Estimates for ideal, clean interfaces

{"compound": "P6_3/mmc Ta4AlC3(0001)/Pnma YAlO3(110) junction", "method": "ML-r²SCAN+rVV10", "remark": "this method failed a lab check: work of separation", "ideal work of separation [J/m2]": 1.97}
{"compound": "Pnma Ni2Si(001)/Fm-3m Al(111) junction", "method": "ML-r²SCAN+rVV10", "ideal work of separation [J/m2]": 3.29}
{"compound": "Pm-3n Cr3Si(110) on I-42d AgGaTe2(110)", "method": "ML-r²SCAN+rVV10", "remark": "this method failed a lab check: work of separation", "ideal work of separation [J/m2]": 3.19}
{"compound": "Cmcm Nb2B3(010) on P42/mnm SnO2(110)", "method": "ML-r²SCAN+rVV10", "remark": "this method failed a lab check: work of separation", "ideal work of separation [J/m2]": 3.16}